Estimates for ideal, clean interfaces

Calculations on pyrite-type PdSb$_2$(111) with a hexagonal HfB$_2$(0001) overlayer with ML-estimated r²SCAN+rVV10 yield a work per unit area to separate the interface into two free surfaces of 3.69 J/m². Calculations on scheelite-type CaWO$_4$(001) with a CsCl-type HoMg(110) overlayer with ML-estimated r²SCAN+rVV10 (remark: this method failed a lab check: work of separation) yield a work per unit area to separate the interface into two free surfaces of 1.4 J/m².